These calculated values have been blurred a little, so none is exact

- monoclinic HfO2, Ta substituting for Hf paired with a H atom at an interstitial site: approximate HSE06 neutral-state association energy 1.63 eV
- diamond (C), nearest-neighbour pair of N at a site normally held by C and Si occupying one C site: approximate HSE06 Fermi-level-dependent binding energy at the valence band's top 1.49 eV
- silicon, interstitial Na as a nearest neighbour of Zn on the Si sublattice: approximate HSE06 binding energy for all-neutral constituents 1.99 eV
- β-Ga2O3, nearest-neighbour pair of Be substituting for Ga and C substituting for O: approximate HSE06 neutral-state association energy 1.05 eV
- 2H-AlN, B_Al substitutional defect adjacent to C occupying one N site: approximate HSE06 (remark: B_Al–C_N(+5) has rearranged away from the named sites; B_Al–C_N(+5) may not be converged; C_N(+4) may not be converged) pair binding energy at total charge +5 2.77 eV
- 3C-SiC, Al on Si's site next to P on Si's site: approximate HSE06 (remark: Al_Si(0) may not be converged) neutral binding energy 2.26 eV
- quartz (SiO2) (space group P3221), Mg on Si's site next to interstitial H: approximate HSE06 (remark: the host may rearrange around Mg_Si–H_i(+2); the host may rearrange around Mg_Si(+1); a lower state of Mg_Si(+1) may be missing) fixed-charge binding energy (q = +2) 0.81 eV
- Hf0.5Zr0.5O2 in hafnia's polar orthorhombic form, with Hf and Zr in alternate (001) planes, nearest-neighbor pair of W in place of one Hf atom and a Sc atom occupying a Hf site: approximate HSE06 fixed-charge binding energy for Sc_Hf(-1) + W_Hf(0) → Sc_Hf–W_Hf(-1) 0.13 eV